{"formula": "PtB2C", "sg": "Pbam, no. 55", "xc": "ML-r2SCAN", "estimated Eg [eV]": 0.00}
{"formula": "Sc3O2S2", "sg": "R-3m, no. 166", "xc": "ML-r2SCAN", "estimated Eg [eV]": 0.00}
{"formula": "Ir2Cu2Zn", "sg": "I4/mmm, no. 139", "xc": "ML-r2SCAN", "estimated Eg [eV]": 0.00}
{"formula": "LaRhAu2", "sg": "I4/mmm, no. 139", "xc": "ML-r2SCAN", "estimated Eg [eV]": 0.00}